Machine-learning estimates, not calculations

When As on Si's site next to Mo on Si's site in 4H-SiC (space group P63mc) is calculated with ML-HSE06, the Eb (positive means attraction) for neutral defects is 0.96 eV.
When S substituting for O complexed with Ta substituting for Hf in ferroelectric orthorhombic hafnia is calculated with ML-predicted HSE06 (remark: shallow levels aren't counted), the (1-/2-) charge transition level above the VBM is 5.17 eV.
When P substituting for Si complexed with Y substituting for Si in α-quartz silica is calculated with ML-HSE06, the Eb (positive means attraction) for P_Si¹⁻ + Y_Si¹⁻ → (P_Si–Y_Si)²⁻ is 0.35 eV.
We ran ML-estimated HSE06 on As substituting for N complexed with a native N interstitial in 2H-aluminum nitride (remark: shallow levels aren't counted) and found that its (1-/3-) charge transition level below the CBM is 0.65 eV.
When Fe substituting for Al complexed with Te substituting for O in alpha-aluminum oxide is calculated with surrogate HSE06 (remark: shallow levels aren't counted), the (2+/1+) charge transition level above the VBM is 1.61 eV.
When Cl substituting for N complexed with Mo substituting for Ga in wurtzite gallium nitride (space group P6₃mc) is calculated with ML-HSE06 (remark: shallow levels aren't counted), the (3+/2+) charge transition level above the VBM is 1.23 eV.
When Sn on Ga's site next to interstitial Mn in beta-Ga2O3 (space group C2/m) is calculated with ML-predicted HSE06, the Eb (positive means attraction) for Sn_Ga¹⁺ + Mnᵢ¹⁺ → (Sn_Ga–Mnᵢ)²⁺ is -0.45 eV.